A fitted model's guesses for known or invented materials (not calculations)

## interface between NiPd and SiO2
ML-DFT (r2SCAN) results
remark: a learned potential made the glass
unrelaxed work of adhesion: 0.5 J/m2

## interface between Pd3Mo and HfO2
ML-DFT (r2SCAN) results
remark: a learned potential made the glass
unrelaxed work of adhesion: 1.4 J/m2

## interface between crystalline Hf3GaC4 and HfO2
ML-DFT (r2SCAN) results
remark: a learned potential made the glass
unrelaxed work of adhesion: 2.8 J/m2

## crystalline CMo on amorphous ZrO2
ML-DFT (r2SCAN) results
remark: a learned potential made the glass
unrelaxed work of adhesion: 1.8 J/m2

## interface between largely disordered La3Ta and HfO2
ML-DFT (r2SCAN) results
remark: a learned potential made the glass
unrelaxed work of adhesion: 3.6 J/m2

## interface between Cd3Zr and HfO2, with 2 O/nm² at the interface
ML-DFT (r2SCAN) results
remark: a learned potential made the glass
unrelaxed work of adhesion: 2.6 J/m2

## SbSr on amorphous ZrO2 with 4.5 O/nm² between them
ML-DFT (r2SCAN) results
remark: a learned potential made the glass
unrelaxed work of adhesion: 3.0 J/m2

## FeTi on amorphous Al2O3 with 7 O/nm² between them
ML-DFT (r2SCAN) results
remark: a learned potential made the glass
unrelaxed work of adhesion: 2.7 J/m2

## interface between V3Ru and ZrO2
ML-DFT (r2SCAN) results
remark: a learned potential made the glass
unrelaxed work of adhesion: 3.4 J/m2

## interface between Ta3Ni and ZrO2
ML-DFT (r2SCAN) results
remark: a learned potential made the glass
unrelaxed work of adhesion: 3.6 J/m2

## interface between crystalline CuNb and Al2O3, with 4.5 O/nm² at the interface
ML-DFT (r2SCAN) results
remark: a learned potential made the glass
unrelaxed work of adhesion: 2.7 J/m2

## CuSi3 on amorphous Al2O3
ML-DFT (r2SCAN) results
remark: a learned potential made the glass
unrelaxed work of adhesion: 1.6 J/m2